Surrogate-model predictions

Task: estimate the ML-HSE06 result for interstitially diffusing Co, q = 0 in ZrO2 [P42/nmc] (tetragonal).
Answer: hopping barrier for long-range diffusion 1.59 eV

Q: What does ML-predicted HSE06 give for Hf-site Sn neighboring interstitial vanadium in monoclinic hafnium oxide (remark: shallow levels aren't counted)?
A: The transition level below conduction band (+2/+1) is 2.55 eV.

Task: estimate the ML-predicted HSE06 result for Mn on the Si site paired with a Si vacancy carrying total charge +3 in SiC [F-43m] (3C).
Answer: migration barrier 6.31 eV